Within ML-r²SCAN, LaGdRhIrO6 (Cm) is found to have a modulus of elasticity of 171 GPa.